Rough figures, taken from calculations and perturbed at random.

Approximate r2SCAN+rVV10 with HSE06 band edges puts the φ$_{Bp}$ for TaN(11-20) (P-62m)/tetragonal Ba$_{3}$In$_{2}$O$_{6}$(001) (remark: this method failed a lab check: a barrier's change between two metals on one substrate) at about 2.4 eV.
Note that the approximate r2SCAN with HSE06 band edges φ$_{Bp}$ for the ScPd$_{3}$–InGaP$_{2}$(001) interface (remark: this method failed its lab check) is about 1.19 eV.
According to approximate r2SCAN with HSE06 band edges, the φ$_{Bp}$ for crystalline Ti$_{3}$YN$_{4}$/amorphous HfO$_{2}$, interfacial oxygen 4.5 nm⁻² (remark: a learned potential made the glass; doubtful) equals 3.5 eV.
For orthorhombic Ni$_{2}$Ge(001)/cubic InAs(110) (remark: this method failed a lab check: a barrier's change between two metals on one substrate), the φ$_{Bp}$ at the approximate r2SCAN+rVV10 with HSE06 band edges level of theory is 0.73 eV.
The short answer is that the approximate r2SCAN+rVV10 with HSE06 band edges φ$_{Bp}$ for trigonal Ti$_{2}$O(01-11)/cubic GaP(110) (remark: this method failed a lab check: a barrier's change between two metals on one substrate) is about 1.3 eV.
The approximate r2SCAN with hybrid band edges value of the hole injection barrier for the GaP/amorphous Hf$_{0.7}$B$_{0.3}$O$_{1.85}$ interface (remark: a learned potential made the glass; this method failed its lab check) is about 2.1 eV.
For the Nb$_{3}$Ge–4H-SiC(000-1) interface (remark: this method failed its lab check), the approximate r2SCAN with HSE06 band edges φ$_{Bp}$ is about 1.5 eV.
Modelling hexagonal Cr$_{2}$AlC(0001)/cubic MgAl$_{2}$O$_{4}$(111) (remark: this method failed a lab check: a barrier's change between two metals on one substrate) with approximate r2SCAN+rVV10 with HSE06 band edges, one finds that the φ$_{Bp}$ is 5.15 eV.
Entry for the ZrNi$_{2}$Si$_{2}$–SiGe(110) interface (remark: this method failed its lab check): approximate r2SCAN with HSE06 band edges φ$_{Bp}$ = 0.14 eV.
